Surrogate-model predictions

Formula, Symmetry, Case, Theory, Migration barrier [eV]
tetragonal zirconium dioxide, -, "diffusion of interstitial Na, +1 charge state", surrogate r2SCAN, 1.98
diamond-cubic carbon, -, "C-vacancy-assisted migration of C-site Al, neutral", ML-predicted r2SCAN, 8.28
3C-silicon carbide, -, "diffusion of interstitial Ti, +1 charge state", ML-HSE06, 2.38
zincblende zinc telluride, -, "diffusion of interstitial S, +2 charge state", ML-estimated HSE06, 0.8
SnO2, P42/mnm, "Ba migration by the interstitial mechanism, rutile, charge +2", ML-r2SCAN, 1.38
ordered ferroelectric HZO, -, "diffusion of interstitial Al, +1 charge state", ML-predicted r2SCAN, 1.89
fcc copper, -, Cu-vacancy-assisted migration of Cu-site Br, ML-estimated r2SCAN, 0.81
diamond-cubic silicon, -, "diffusion of interstitial Al, +3 charge state", ML-HSE06, 1.29
BeO, P63mc, "Nb migration by the vacancy mechanism, wurtzite, on Be's site, paired with a vacancy of Be, charge +1", ML-r2SCAN, 2.56
bixbyite yttria, -, "O-vacancy-assisted migration of O-site I, -1 charge state", ML-predicted HSE06, 3.33
zincblende gallium(III) arsenide, -, "diffusion of interstitial O, neutral", ML-predicted HSE06, 1.96
diamond-cubic germanium, -, "diffusion of interstitial Mn, neutral", surrogate HSE06, 0.32
bixbyite scandia, -, "diffusion of interstitial Cu, +2 charge state", estimated HSE06, 1.17
anatase titania, -, "Ti-vacancy-assisted migration of Ti-site Zn, -6 charge state", ML-estimated HSE06, 2.12
θ-aluminum oxide, -, "diffusion of interstitial Ta, +2 charge state", ML-estimated r2SCAN, 1.48